Surrogate-model predictions

Within surrogate HSE06, the W-on-Al substitution paired with substitutional La on the Al site at nearest-neighbour distance in α-Al2O3 in R-3c is found to have a binding energy (positive if they attract) (La_Al(0) + W_Al(+3) → La_Al–W_Al(+3)) of 0.37 eV. The As_Ga-Hf_Ga pair in zinc-blende GaAs in F-43m was studied in ML-HSE06, where its energy gain upon As_Ga(+1) + Hf_Ga(+1) → As_Ga–Hf_Ga(+2) equals -0.2 eV.